All values below are estimates from a machine-learned model of what the named method would give, not calculations or measurements. Some random noise has been added.

The relaxed separation work for Cr(110)/CaF2(111) (fluorite structure) with 3.9e14 atoms/cm² of F between film and substrate (remark: this method failed a lab check: a work of adhesion's change between two substrates), according to estimated r2SCAN+rVV10, is 0.7 J/m².
Within the estimated r2SCAN approximation, the interfacial work of separation for an overlayer of AgMg(110) on IrO2(100) (rutile structure) with B at a dose of 1.4e15 cm^-2 at the buried interface (remark: not checked against measurements) takes the value 2.39 J/m².
Note that the estimated r2SCAN work of adhesion (energy per area to part the interface into relaxed surfaces, leaving the impurity where the energy is lower) for Sc(0001) on bixbyite-type In2O3(110) with Cl at 1/3 monolayer coverage where the two meet (remark: not checked against measurements) is 4.9 J/m2.
With the estimated r2SCAN+rVV10 functional, the work of separation after relaxation for the Mo(110)/aluminium diboride-type ScB2(10-11) boundary decorated with a sheet density of 6.0e14 Si atoms per cm² (remark: this method has passed no lab check, and failed one on pairs that react) works out to 2.94 J/m².
With the estimated r2SCAN+rVV10 functional, the work of separation after relaxation for Cd(0001) on baddeleyite-type ZrO2(111) with B at 4.7 atoms per nm² between them (remark: this method failed a lab check: a work of adhesion's change between two substrates) works out to 0.3 J/m2.
The estimated r2SCAN+rVV10 work of separation (relaxed separated slabs minus the joined interface, per unit area, with the impurity on its preferred side) for an overlayer of Ag(001) on anti-anatase-type Mo2N(001) with an amount of H equivalent to 0.89 ML at the buried interface (remark: this method has passed no lab check, and failed one on pairs that react) is 1.6 J/m2.
As for the Ta(110)/AlF3(10-10) (rhombohedral trifluoride structure) junction incorporating 11.7 B atoms per square nanometre (remark: this method failed a lab check: a work of adhesion's change between two substrates), the relaxed interfacial work of separation with estimated r2SCAN+rVV10 comes out at 0.8 J/m2.
Within the estimated r2SCAN+rVV10 approximation, the relaxed work of separation for Fe(110) on MnP-type NiGe(210) with C at 11.0 atoms per nm² between them (remark: this method has passed no lab check, and failed one on pairs that react) takes the value 1.73 J/m².
Estimated r2SCAN+rVV10 interfacial work of separation (both surfaces relaxed, impurity retained by the one that binds it more strongly) for a film of Ag(001) on IrO2(101) (rutile structure) with 1.0e15 atoms/cm² of Si at the interface (remark: this method has passed no lab check, and failed one on pairs that react): about 2.0 J/m².
The estimated r2SCAN data give the relaxed work of adhesion for an overlayer of Cd(0001) on MnP-type NiGe(111) with 7.4 O atoms per square nanometre at the buried interface (remark: not checked against measurements) as 1.0 J/m².
In the estimated r2SCAN description of Au(111) on ζ-Fe2N-type W2C(111) with Al at 2.0 atoms per nm² between them (remark: not checked against measurements), the interfacial work of separation (both surfaces relaxed, impurity retained by the one that binds it more strongly) is 2.25 J/m².
Evaluating the relaxed work of separation (impurity left on the energetically preferred surface) for the Cu(001)/N-ended TaN(10-12) (tungsten carbide structure) interface with 8.0 atoms/nm² of H (remark: not checked against measurements) with estimated r2SCAN gives 1.3 J/m².
Within the estimated r2SCAN approximation, the relaxed work of separation (cost per unit area of detaching the film, with the impurity on the more favourable face) for Os(0001)/Nb2O5(110) (B-type pentoxide structure) with a sheet density of 1.4e15 O atoms per cm² between film and substrate (remark: not checked against measurements) takes the value about 0.17 J/m².
The estimated r2SCAN data give the relaxed film-substrate work of separation for TiN(110) (rock salt structure) coated with Ag(111), with C at 0.40 monolayer coverage at the boundary (remark: not checked against measurements) as about 1.2 J/m2.
Note that the estimated r2SCAN relaxed work of separation for a film of W(110) on TaN-ended Ta2N(10-11) (ε-Fe2N structure) with an amount of O equivalent to 0.80 ML at the interface (remark: not checked against measurements) is about 2.0 J/m2.
The estimated r2SCAN+rVV10 prediction for the work of adhesion (energy per area to part the interface into relaxed surfaces, leaving the impurity where the energy is lower) of an overlayer of Ir(111) on OsB2(210) (ruthenium diboride structure) with S at a coverage of 0.67 ML at the buried interface (remark: this method has passed no lab check, and failed one on pairs that react) is 1.7 J/m².
